Estimates from a network trained on simulations for possibly hypothetical materials.

formula	space group	system	functional	remark	result
Mo host with Sc solute at T = 550 K	-	-	ML-r2SCAN	-	grain boundary segregation free energy -0.5 eV
OsAsP(210) surface	Pmn2_1	from the bulk band edges	ML-r2SCAN	-	ionization potential 5.3 eV
amorphous B33Fe57Nb3P7	-	-	ML-r2SCAN	a learned potential made the glass	formation energy E_f -0.1 eV per atom
AuRbSiS3	C2/m	-	ML-r2SCAN+rVV10	-	effective mass of electrons 0.5 m₀
CaF2	I4/mmm	interstitial Ca, in the growth that favours it most	ML-r2SCAN with HSE06 band edges	further charges may be stable	defect formation energy with EF halfway between the VBM and CBM -1.1 eV
HgAgK3Sb2	Pc	-	ML-r2SCAN	without LO-TO splitting	highest optical phonon frequency at Γ 198 1/cm
NiAs (10-10)/LaCuO2 (01-12)	-	-	ML-r2SCAN+rVV10 with HSE06 band edges	this method failed a lab check	electron barrier height 2.2 eV
B2MgSe4	C2/m	at 300 K	ML-r2SCAN	-	κL (isotopically pure) 6 W m-1 K-1